Estimates, from a fitted model

ML-estimated elastic stiffness constant C11 [GPa]
cesium magnesium fluoride is 84
lanthanum neodymium carbide (La1.25Nd0.75C3.025) is 160
sodium rubidium chloride (Na0.95Rb0.05Cl) (Fm-3m, no. 225) is 48.2
sodium terbium oxide (NaTbO2) is 207
BAg3S3 is 60
K9RbGe3Br22 is 20.2
Mo3Sb5.45Te1.55 is 181
intermetallic Eu0.19La0.81Pd3 is 175
Fe0.69Mn0.31 is 183
ScGe5Co is 178
chromium iron praseodymium germanide (CrFePrGe) (Fm-3m, no. 225) is 139
lanthanum zinc carbide (La5Zn2C) is 66
intermetallic Mn0.5NiCr0.5Co is 226
chromium monoxide is 233
cesium potassium chromium oxide (CsK3Cr2O8) is 49.6
intermetallic Ag0.42Rh0.58 is 248
intermetallic Co7Al2 is 231
intermetallic TiBeV is 196
SeF6 is 8.9
Mo3Sb2.52Te4.48 is 122
barium magnesium strontium fluoride (Ba0.92Mg0.08Sr2F6) is 109
Ca(SbF6)2 is 44.7
Rh0.8Au0.2 is 352
PrMn4As12 is 158